Surrogate-model predictions

compound  theory  remark  work of separation [J/m²]
Pd(001) deposited on KTaO3(110)  surrogate r²SCAN+rVV10  this method failed a lab check: a work of adhesion's change between two substrates  1.1
NbRh3(100) on CoGe(001)  surrogate r²SCAN+rVV10  -  4.5